Approximate values from a learned model

## CsNbH2Cl8 in No. 17
ML-HSE06 results
predicted band gap with spin-orbit coupling: 3.6 eV

## AuInSnSe3 in Cmcm
ML-HSE06 results
predicted band gap with spin-orbit coupling: 0.7 eV

## Ba3PdSe2 in No. 137
ML-HSE06 results
predicted band gap with spin-orbit coupling: 1.1 eV

## La15Ni6Ag10Te3Rh6 in No. 140
ML-r2SCAN results
predicted band gap with spin-orbit coupling: 0.0 eV

## AgRaF6 in No. 2
ML-HSE06 results
predicted band gap with spin-orbit coupling: 2.1 eV

## Cs3Hg2F9 in No. 13
ML-r2SCAN results
predicted band gap with spin-orbit coupling: 0.0 eV

## Mn5Po3Bi6Sb6S in R3m
ML-r2SCAN+rVV10 results
predicted band gap with spin-orbit coupling: 0.0 eV

## Na2TlUF6 in R3
ML-r2SCAN+U results
predicted band gap with spin-orbit coupling: 1.5 eV

## Au2AgBi in No. 225
ML-r2SCAN results
predicted band gap with spin-orbit coupling: 0.0 eV

## Na4TcO5 in P-1
ML-r2SCAN results
predicted band gap with spin-orbit coupling: 0.5 eV

## Mg8SnN2 in No. 71
ML-r2SCAN+rVV10 results
predicted band gap with spin-orbit coupling: 0.0 eV

## Y5Ge4Sb6Rh10 in No. 107
ML-r2SCAN results
predicted band gap with spin-orbit coupling: 0.0 eV

## ScZrGe2Sb2 in No. 99
ML-r2SCAN results
predicted band gap with spin-orbit coupling: 0.0 eV

## Ag19Te8S7 in No. 12
ML-r2SCAN results
predicted band gap with spin-orbit coupling: 0.0 eV

## Si18H20O in P-1
ML-HSE06 results
predicted band gap with spin-orbit coupling: 2.8 eV

## Ag31(PoI)(SO4)8Po7 in P1
ML-r2SCANh results
predicted band gap with spin-orbit coupling: 1.4 eV

## YAgSb2 in No. 129
ML-r2SCAN results
predicted band gap with spin-orbit coupling: 0.0 eV

## Tl3Bi3NpS8 in No. 166
ML-r2SCAN results
predicted band gap with spin-orbit coupling: 0.5 eV

## Sr2GeTe2S2 in No. 7
ML-HSE06 results
predicted band gap with spin-orbit coupling: 1.4 eV

## Al2Te2Se in I41md
ML-r2SCAN+rVV10 results
predicted band gap with spin-orbit coupling: 2.2 eV

## Y8Ir4H in No. 160
ML-r2SCAN results
predicted band gap with spin-orbit coupling: 0.0 eV

## Mg21Mn8Zn28Co4Pd3 in No. 36
ML-r2SCAN results
predicted band gap with spin-orbit coupling: 0.0 eV

## Cd3GeSe2F6 in C2/m
ML-HSE06 results
predicted band gap with spin-orbit coupling: 3.1 eV

## BaAg9In2 in R-3m
ML-r2SCAN results
predicted band gap with spin-orbit coupling: 0.0 eV